A fitted model's guesses for materials that may not exist (not first-principles results).

With an ML model of a dielectric-dependent hybrid with spin–orbit coupling, we obtain for a β-AlIn0.25Ga0.75O3/β-Al0.25In0.25Ga1.5O3 heterostructure on β-Al0.75Ga1.25O3(001) (remark: this method failed a lab check) a valence band offset Ev(first layer) − Ev(second layer) of -0.16 eV.